Values estimated by a neural network for real and hypothetical materials

[ML-r2SCAN] Y3Sc12Ga15Fe6Cu2 [I-4m2]: interband ε2 (3 eV) = 13.7
[ML-r2SCAN] SrCa3Sn2 [Pmc21]: largest longitudinal e = 0.18 C/m²
[ML-r2SCAN] HfZrCu2Ga2 [P-6m2]: interband ε2 (1.25 eV) = 27.9
[ML-r2SCAN] V4Ru3Ir [Pmmm]: permittivity at 633 nm (ε2) = 33.3
[ML-r2SCAN] Sr7Ir4O15Cl2 [R-3m] (remark: probably metallic, and in good metals electrons carry most of the heat): minimum lattice thermal conductivity = 0.820 W/(m K)
[ML-r²SCAN+rVV10 shifted to the HSE06 gap] C12In11CdN9O3 [C2]: efficiency of an ideal solar cell 0.5 μm thick by direct absorption = 18.5 %
[ML-r2SCAN] Zn21SnP7F25 [P212121]: electron Frohlich coupling = 2.17
[ML-r2SCAN] WRuZn [Cmcm]: wavelength (dip in reflectance) = 514 nm
[ML-r2SCAN] Hf8ON4 [P-4m2]: reflectance (633 nm) = 53.6 %
[ML-r²SCAN+U] BaRh2(P2S7)2 [P-1]: bulk over shear modulus = 1.81
[ML-r²SCAN+rVV10] C24H20AsNa [I-42m]: hydrostatic bulk modulus = 11 GPa
[ML-r2SCAN] Rh3Mg2Au2Si4 [Immm]: Debye temperature = 339 K